Task: estimate the ML-r2SCAN meta-GGA result for a (201)-oriented surface of tetragonal Au₄PtSi [No. 124].
Answer: surface energy σ 0.95 J/m²

Task: estimate the ML-r2SCAN meta-GGA result for the (100) surface of Y4Fe4Ge7 [I4/mmm].
Answer: surface energy σ 1.36 J/m²